Q: What does ML-PBEsol + SOC give for ordered Ti0.5Hf0.5B [Amm2]?
A: The phonon-limited resistivity at 300 K is 18 μΩ cm.

Task: estimate the ML-DFT (r2SCAN) result for MgSr3Sb2O9 [P63/mmc].
Answer: electronic permittivity by r2SCAN 3.5

Task: estimate the ML-RPBE result for a (110) slab of CoZnPd2 [P4/mmm].
Answer: adsorption energy of OH by RPBE 0.1 eV

Task: estimate the ML-r2SCAN+rVV10 result for Pd5Te4 [P3].
Answer: formation energy -0.3 eV/atom

Task: estimate the ML-DFT (r2SCAN) result for the Va_Ta⁰ defect in Ru6Ta2C [Fm-3m] (Ta-rich limit).
Answer: formation energy 4.5 eV

Q: What does ML-DFT (r2SCAN) give for the Si–Zn antisite pair in chalcopyrite ZnSiN2 (charge: 0)?
A: The energy to exchange two nearby atoms is 2.8 eV.

Task: estimate the ML-r2SCAN+rVV10 with HSE06 band edges result for the 1L BiOCl/Cd (10-10) interface (remark: this method failed a lab check).
Answer: electron barrier -0.3 eV

Task: estimate the ML-r2SCAN+rVV10 result for a-Ge17As29S54 (at.%) (remark: a learned potential made the glass).
Answer: Young's modulus 18 GPa

Q: What does ML-DFT (r2SCAN) give for Ga3Cu5Er2 [R-3m]?
A: The bulk modulus is 107 GPa.

Q: What does ML-DFT (r2SCAN) give for the Cr–Nb antisite pair in Cr28V3Nb21 [R-3m] (charge: 0)?
A: The energy to exchange two nearby atoms is 0.1 eV.

Q: What does ML-DFT (r2SCAN) give for the (11-23) surface of WCoP2 [P63/mmc]?
A: The surface energy is 2.0 J/m2.

Task: estimate the ML-DFT (r2SCAN) result for CuAg6H2Pd2 [P4mm].
Answer: mean linear thermal expansion at 300 K 18 ppm/K